Compound; Space group; Case; Functional; Specific surface energy [J/m²]
Hf7TeO16(010) surface; Pc; -; ML-r2SCAN meta-GGA; 1.18
CdZnP4; Cc; (021) surface; ML-r²SCAN+rVV10; 0.84
CaMnSb2(101) surface; P4/nmm; -; ML-r2SCAN meta-GGA; 0.65
K4CdSbAs(10-11) surface; R3m; -; ML-r2SCAN meta-GGA; 0.19
Na2Ti7Se12; C2/m; (010) surface; ML-r²SCAN+rVV10; 0.57
LaCu5(10-11) surface; P6/mmm; -; ML-r2SCAN meta-GGA; 1.36
Ni2GeIr3Ru3(012) surface; Pmmn; -; ML-r2SCAN meta-GGA; 2.27
Ti5RuSb2; I4/mcm; (310) surface; ML-r2SCAN meta-GGA; 1.42
Sm3YS4; Pm-3m; (110) surface; ML-r2SCAN meta-GGA; 0.97
SnGe4O9(131) surface; C2; -; ML-r²SCAN+rVV10; 1.01
TiTa35MgSi17C18(0001) surface; P3m1; -; ML-r2SCAN meta-GGA; 2.53
Zn4MnSe5(0001) surface; R3m; -; ML-r²SCAN+rVV10; 0.67
Ta7SbO20; P4/n; (101) surface; ML-r²SCAN+rVV10; 1.32
CsAu4Ga4(001) surface; I4/m; -; ML-r2SCAN meta-GGA; 0.61
Cu2Sn12Bi3Te13; Pm-3m; (211) surface; ML-r²SCAN+rVV10; 0.38
NiGeSe(130) surface; Pca21; -; ML-r²SCAN+rVV10; 1.13
BaYPt2P2(0001) surface; P-3m1; -; ML-r2SCAN meta-GGA; 1.11
Li3DyAu8Pt4(110) surface; Pm-3m; -; ML-r2SCAN meta-GGA; 1.17
BaSrCa(01-13) surface; P3m1; -; ML-r2SCAN meta-GGA; 0.39
Pr2Se4O15; P-1; (001) surface; ML-r2SCAN meta-GGA; 0.35
Ba3NiAs2O9(10-10) surface; P63/mmc; -; ML-r²SCAN+U; 0.75
CrAu6Ga(001) surface; Fmmm; -; ML-r2SCAN meta-GGA; 0.97
Ag2FeSbS4(10-1) surface; Pm; -; ML-r²SCAN+rVV10; 0.41
C17H16N4O2; P4/nmm; (001) surface; ML-r2SCAN meta-GGA; 0.06